# Neural-network predictions

crystal  symmetry  theory  electron effective mass m* [mₑ]
ReC6As4H8I4  P-1  ML-r²SCAN+rVV10  3.6
C3Sc2S6  I4/mmm  ML-r²SCAN+rVV10  0.93
wurtzite LiCl  -  ML-r²SCAN+rVV10  0.48
AlYSe3  C2/m  ML-r²SCAN+rVV10  0.54
FeGeP30  P1  ML-DFT (r2SCAN)  1.39
TlKSeO3  P-3m1  ML-DFT (r2SCAN)  0.73
Sc4Bi2S9  Pnma  ML-r²SCAN+rVV10  1.05
C11H9BrO4  P2_1  ML-r²SCAN+rVV10  7.6
P4SN6  Pnnm  ML-DFT (r2SCAN)  1.20
MoCdKF6  Imma  ML-r²SCAN+U  0.63
BeCa5O6  I-43d  ML-DFT (r2SCAN)  0.60
NiTi2O6·4H2O  C2/c  ML-r²SCAN+U  7.0
CsKPu2Mo2S2O16  P-1  ML-DFT (r2SCAN)  16.1
UScCa2O6  P2_1/c  ML-r²SCAN+U  2.29
Cr2NiCuO8  C2/m  ML-r²SCAN+U  6.6
Sn2OClF  Cmme  ML-DFT (r2SCAN)  0.46
InAg2SbS4  Pmn2_1  ML-r²SCAN+rVV10  0.53
Rh3Li2RbO6  C2/m  ML-DFT (r2SCAN)  1.90
AgYSrSe2Te  Cmcm  ML-DFT (r2SCAN)  0.75
CdZn3C4N8  C222  ML-r²SCAN+rVV10  0.73
AgCu2Zn2HF14  P2_1  ML-DFT (r2SCAN)  8.6
Ba2InO7H7  C2/c  ML-DFT (r2SCAN)  0.45
Ag2CdGeSe4  Pmn21  ML-r²SCAN, without spin-orbit coupling, over all directions  0.095
Mo3HfPb4O15  P2_1  ML-r²SCAN+rVV10  4.0